Throughout this document, values are a machine-learned model's estimates of what the named functional would produce, not calculations or measurements. Some random noise has been added.

With the ML-estimated HSE06 hybrid DFT functional, the binding energy E_b (energy released on pairing) for neutral defects for P on Ga's site next to interstitial Au in β-Ga2O3 (C2/m) works out to 1.29 eV.
If ML-estimated HSE06 hybrid DFT is used for a complex of substitutional tantalum on the tungsten site and substitutional tantalum on the tungsten site (TaW–TaW) in 2H-WSe2 (#194), the resulting binding energy (neutral pair from neutral constituents, > 0 is attractive) is about 0.6 eV.
Q: What is the ML-estimated HSE06 hybrid DFT E_b for neutral pair from neutral constituents (energy released on pairing) for the (B_Ga + V_As) complex in CuAu-I ordered As2GaIn (P-4m2, an ordered alloy)? A: 0.89 eV.
Property: pair binding energy (neutral defects, positive = bound); system: Si on O's site next to Sn on Ti's site in anatase TiO2 (I41/amd); ML-estimated HSE06 hybrid DFT value: about -0.5 eV.
Our ML-estimated HSE06 hybrid DFT estimate of the complex binding energy (positive if bound) for neutral defects for P on W's site next to Te on S's site in 2H-WS2 (P63/mmc) is 0.5 eV.
Checked the ML-estimated HSE06 hybrid DFT binding energy of the complex (positive = bound) for neutral pair from neutral constituents for the In_C-Li_C associate in cubic diamond (C) and got about 6.62 eV.
